Output of a DFT surrogate for materials that may not exist:

When Ca4PAsTe (I4mm) (temperature: 300 K) is calculated with ML-r²SCAN, the phonon thermal conductivity (κph) is 1.35 W/m·K.

When YAgAl6 (P4/mmm) is calculated with ML-r²SCAN, the imaginary dielectric function ε2 (interband only) at 5 eV is 4.82.

When SbFe4P2 (P42/mnm) is calculated with ML-r²SCAN, the absolute DOS spin polarization at EF is 7.7 %.

When Mg21In14Ag23Pt4Rh (R3m) is calculated with ML-r²SCAN, the lowest bulk plasmon energy is 10.1 eV.

We ran ML-r²SCAN+rVV10 on P20H13N3S (P-1) and found that its D_calc is 1.77 g/cc.

We ran ML-r²SCAN+SOC on Cs2RbGa2AgBr10 (Cc) and found that its valence-band spin splitting Δv is 4.26 meV.

We ran ML-r²SCAN on Pd6Cu5Bi (P4/mmm) and found that its cohesive energy per atom is 4.01 eV per atom.

When antisite sulfur on the copper sublattice (SCu) in CuRhSnS4 (P4122) (growth conditions most conducive to defect formation) is calculated with ML-r²SCAN+rVV10 with HSE06 band edges (remark: further charges may be stable), the formation energy in the +1 charge state with the Fermi level at the valence band maximum is 1.22 eV.

When Y4Ta3Nb36Ir12Pd (P4/mmm) is calculated with ML-r²SCAN, the imaginary dielectric function ε2 (interband only) at 1.5 eV is 38.9.

We ran ML-r²SCAN on Ga7BSe20 (C2221) (temperature: 300 K) and found that its % of heat-carrying phonon scattering from 4ph processes is 11.9.

We ran ML-r²SCAN on ZnGa4As4Te (Imm2) and found that its D_calc is 5.36 g/cc.

When Pmmn Cu3Sn(100) on F-43m BeSe(110) is calculated with ML-r²SCAN+rVV10, the smallest cross-interface atomic separation is 2.30 Å.

We ran ML-r²SCAN with HSE06 band edges on magnesium incorporated on the scandium sublattice (MgSc) in Sr4LuScO7 (P21/c) (growth conditions most conducive to defect formation) (remark: further charges may be stable) and found that its formation energy in the +1 charge state with the Fermi level at the valence band maximum is 0.86 eV.

When Rb5HfScMoO9 (Pmmn) is calculated with ML-r²SCAN+SOC, the r2SCAN gap with SOC is 2.89 eV.

When HoCoAl (Pnma) is calculated with ML-r²SCAN, the volume is 17.6 Å^3/atom.

We ran ML-r²SCAN on Cd3Si2SnAs3P3 (P-1) and found that its phonon contribution to the static permittivity is 2.97.

When Mg2NiPd4Nb (P4/mmm) is calculated with ML-r²SCAN, the spectral reflectance R(λ) at 550 nm is 59.2 %.

We ran ML-r²SCAN+rVV10 with HSE06 band edges on orthorhombic AlGaN2(100) [wurtzite (11-20)]/monoclinic ScNbO4(010) and found that its conduction-band edge of AlGaN2 above that of ScNbO4 is 0.91 eV.

When V2ZnAl (P4/mmm) is calculated with ML-r²SCAN, the unscreened plasma energy (minimum over polarisation directions) is 3.05 eV.

When Rb4CuSi2O7 (P-1) is calculated with ML-r²SCAN, the vibrational free energy at 1000 K is -289 meV per atom.

We ran ML-r²SCAN on Sc3Ti3Ga4Co9Rh (Cm) and found that its electronic density of states N(EF) with SO coupling is 0.432 per eV per atom.

When ScIrCuIn (F-43m) is calculated with ML-r²SCAN, the imaginary dielectric function ε2 (interband only) at 2 eV is 10.2.

We ran ML-r²SCAN on Si3Ni2CuGa2Al (Amm2) and found that its electronic density of states N(EF) with SO coupling is 0.242 per eV per atom.

When Y8As4S3 (C2/m) is calculated with ML-r²SCAN, the reflection dip wavelength λ_dip is 583 nm.